The following values are all machine-learning estimates of the named functional's results, rather than calculations or measurements. Some random noise has been added.

The surrogate DFT-r2SCAN dopant segregation energy for the Zn interstitial at the Ge(111) face beneath a layer of TiSi2 (C54) (remark: an idealized interface) is -1.71 eV.
For the interfacial segregation energy (energy at the preferred interface site, taking the semiconductor interior as zero) for an interstitial Al atom at the boundary between Si(100) and a film of Cr3Ga (remark: an idealized interface), the surrogate DFT-r2SCAN value is -2.4 eV.
In the surrogate DFT-r2SCAN description of C at a site normally held by Si placed at the Pt2Si (ThH2 type)-on-Si(111) interface (remark: an idealized interface), the segregation energy (final minus initial energy as the dopant leaves the semiconductor interior for the best interface site) is 1.88 eV.
Surrogate DFT-r2SCAN | the Zr interstitial at the interface between TiSi2 (C54) and Ge(110) (remark: an idealized interface) | interfacial segregation energy | -3.62 eV
